Output of a DFT surrogate for materials that may not exist (not calculations).

compound & space group & system & method & result \\
\hline
CaMgCu2 & R-3m & (10-11) surface & ML-DFT-r2SCAN & E_surf 0.9 J/m2 \\
Zr₂Be₄SnO₁₀ & #50 & temp. 300 K & ML-DFT-r2SCAN & κ_L (isotopically pure) 9 W/m·K \\
CuScSnTe3 & P21 & (011) surface & ML-r2SCAN+rVV10 & E_surf 0.4 J/m2 \\
CaZn₂(BO₃)₂(0001) & #147 & - & ML-DFT-r2SCAN & E_surf 0.6 J/m2 \\